crystal; space group; method; electron effective mass [mₑ]
SrCa7Mn6Ti2O24; Amm2; ML-r2SCAN+U; 0.47
Fe₂ZrI₆; #148; ML-r2SCAN+rVV10; 3.6
AgZnCr2F8; Cmmm; ML-r2SCAN+U; 2.49
AgClF₆; #12; ML-r2SCAN; 1.89
Li₃Ba₂SbO₆; #12; ML-r2SCAN+U; 0.54
LiCe5S8; I-4; ML-r2SCAN; 11.5
Na₂Pt₃O₄; #115; ML-r2SCAN; 1.27
InSnO2H; P4mm; ML-r2SCAN+rVV10; 0.39
CsK₂PuCl₆; #146; ML-r2SCAN+U+rVV10; 41
MgSn₂Te₁₂Pb₉; #2; ML-r2SCAN+rVV10; 0.271
K₄NdDy₃Te₈; #166; ML-r2SCAN+rVV10; 0.49
SrLu₃GaSiO₉; #14; ML-r2SCAN; 0.47